Formula & Space group & System & Theory & Ionization potential (IP) [eV] \\
\hline
Sr2WO5 & Pnma, #62 & (101) surface plane, from the bulk band edges & ML-r2SCAN & 5.40 \\
BaSrAs2 & P-62m, #189 & (11-21) surface plane, from the bulk band edges & ML-r2SCAN+rVV10 & 3.21 \\
GeS2 & Ibam, #72 & (010) surface plane, from the bulk band edges & ML-r2SCAN+rVV10 & 6.54 \\
Cs3Zn2F7 & I4/mmm & (101) surface, from the bulk band edges & ML-r2SCAN & 6.07 \\
BaUP2S8 & P4_2/mbc, #135 & (110) surface plane, from the bulk band edges & ML-r2SCAN+rVV10 & 5.55 \\
BaLa2O4 & C2/m, #12 & (001) surface plane, from the bulk band edges & ML-HSE06 & 5.49 \\
LiMg2AlO4 & Cmmm, #65 & (112) surface plane, from the bulk band edges & ML-r2SCAN+rVV10 & 5.90 \\
Sr6Te5S & C2/m, #12 & (010) surface plane, from the bulk band edges & ML-HSE06 & 4.80 \\
Cu2BeSnSe4 & I-42m, #121 & (001) surface plane, from the bulk band edges & ML-HSE06 & 5.04 \\
Ba2Zn2P3 & C2/m & (100) surface, from the bulk band edges & ML-HSE06 & 2.33 \\
Sr5TaSbN4 & P4/nmm, #129 & (101) surface plane, from the bulk band edges & ML-HSE06 & 2.67 \\
InTiO3 & P-31m, #162 & (0001) surface plane, from the bulk band edges & ML-HSE06 & 5.74 \\
CaS & Fm-3m & (311) surface, from the bulk band edges & ML-r2SCAN & 5.02 \\
VCo7Sb8Te7O47 & P-1, #2 & (111) surface plane, from the bulk band edges & ML-r2SCAN+U & 6.80 \\
wurtzstannite Cu2ZnSnS4 & - & (011) surface plane, from the bulk band edges & ML-HSE06 & 5.69 \\
CuMgO2 & R-3m & (11-20) surface, from the bulk band edges & ML-r2SCAN+U & 4.86 \\
Zr4V4Sb2WO23 & Pc, #7 & (010) surface plane, from the bulk band edges & ML-r2SCAN+U & 5.86 \\
AgRhSiS4 & Imma, #74 & (121) surface plane, from the bulk band edges & ML-r2SCAN & 5.78 \\
Tl2Cd14Te7Se7S & P-1, #2 & (011) surface plane, from the bulk band edges & ML-HSE06 & 5.69 \\
RbSbSe2 & R-3m & (10-11) surface, from the bulk band edges & ML-r2SCAN+rVV10 & 3.83 \\
TlGaS2 & R-3m, #166 & (0001) surface plane, from the bulk band edges & ML-HSE06 & 4.06 \\
RbUO3Br & P2_1/m, #11 & (20-1) surface plane, from the bulk band edges & ML-HSE06 & 7.62 \\
ZnTiO3 & Amm2 & (010) surface, from the bulk band edges & ML-HSE06 & 7.72 \\
Cr2VO4 & C2/m, #12 & (20-1) surface plane, from the bulk band edges & ML-r2SCAN & 3.97 \\